Estimated by a model fitted to DFT

## Fm-3m CoSi2(111) on I4/mcm TiSb2(112)
estimated r²SCAN+rVV10 results
work of separation: 1.84 J m⁻²

## FeCo(110) (Pm-3m)/rhenium(0001) (P6_3/mmc)
estimated r²SCAN+rVV10 results
work of separation: 4.86 J m⁻²

## In6WO12(0001) (R-3)/gallium(II) sulfide (0001) (P6_3/mmc)
estimated r²SCAN+rVV10 results
work of separation: 0.34 J m⁻²

## LaCd(111) (Pm-3m)/PtCoO2(0001) (R-3m)
estimated r²SCAN+rVV10 results
work of separation: 4.68 J m⁻²